TbOs4P4.8B7.2 is associated with an ML-estimated bulk modulus K of 276 GPa.